{"compound": "YPtSn3", "space_group": "I4mm", "system": "(100) surface", "method": "ML-DFT (r2SCAN)", "adsorption energy of CO by r2SCAN [eV]": -1.02}
{"compound": "Al4SiS7", "space_group": "Pnma", "system": "(210) facet", "method": "ML-RPBE", "adsorption energy of O by RPBE [eV]": -0.10}
{"compound": "HfNi12Ga3", "space_group": "P4/mmm", "system": "(114) facet", "method": "ML-DFT (r2SCAN)", "adsorption energy of NH2 by r2SCAN [eV]": -0.93}
{"compound": "MnTe3", "space_group": "P21/m", "system": "(113) facet", "method": "ML-DFT (r2SCAN)", "adsorption energy of H by r2SCAN [eV]": 0.45}
{"compound": "Y3Pt7Sn4", "space_group": "I4/mmm", "system": "(001) facet", "method": "an ML model of the study of adsorption in HSE06+D4 (starting from r²SCAN's structures)", "adsorption energy of F by HSE06+D4 [eV]": -0.97}
{"compound": "Co2NbGa", "space_group": "Fm-3m", "system": "(110) facet", "method": "ML-DFT (r2SCAN)", "adsorption energy of H by r2SCAN [eV]": -0.97}
{"compound": "Mg2Sc10Ni5Ir12Pd3", "space_group": "I4mm", "system": "(112) facet", "method": "ML-BEEF-vdW, on RPBE's structures", "adsorption energy of OH by BEEF-vdW [eV]": -1.54}
{"compound": "Cu", "space_group": "Fm-3m", "system": "(111) surface", "method": "an ML model of the study of adsorption in HSE06+D4 (starting from r²SCAN's structures)", "adsorption energy of H by HSE06+D4 [eV]": -0.33}
{"compound": "strontium trisulfide", "space_group": "P-421m", "system": "(100) facet", "method": "an ML model of the study of adsorption in HSE06 (starting from r²SCAN's structures)", "adsorption energy of H by HSE06 [eV]": 0.38}
{"compound": "HfZr2Be4N6", "space_group": "I4/m", "system": "(001) facet", "method": "an ML model of the study of adsorption in HSE06 (starting from r²SCAN's structures)", "adsorption energy of H by HSE06 [eV]": -0.45}
{"compound": "Y2PdGe6", "space_group": "C2/m", "system": "(11-1) facet", "method": "ML-DFT (r2SCAN)", "adsorption energy of S by r2SCAN [eV]": -1.65}
{"compound": "Ti6GaSn", "space_group": "Pm-3", "system": "(210) facet", "method": "ML-RPBE", "adsorption energy of H by RPBE [eV]": -1.00}